Estimates, from a fitted model

For each compound: ML-estimated fundamental gap [electron-volts]; ML-estimated melting temperature T_m [K]; ML-estimated bulk modulus [GPa]; ML-estimated atomic volume Ω [Å³]
Ga1.7Cu0.75S2.25: 2.3 1295 75 19.57
C16H22Cl6F2N2Fe (space group P-1): 2.7 433 11.0 11.46
Ta0.7Nb0.3Cu3Se4: 2.3 1339 38.9 22.2
ZnAg0.76Cu1.24SnS4: 1.5 1210 64 21.0
CuKSe4Sm2: 1.6 1436 47.0 26.3
Al4Pb7S13: 2.0 1097 31.5 25.0
Bi3IRh2Se7: 0.57 1100 40.6 25.4
Ba3TiZr2O9: 3.5 2507 152 14.03
P5Y: 0.72 1328 65 20.0
FeRuSe5Si: 0.73 1195 62 20.8
Br2CdO6: 5.0 617 25.4 15.61
ZnAgSbSe3: 1.3 911 34.3 24.5
Mg0.5Tb1.5GeO4: 4.2 1709 125 13.40
GeInNaS4: 3.0 996 24.2 25.0
Bi4KNb3O12: 3.0 1430 84 14.30
CaGdO4Sc: 5.6 2307 136 13.18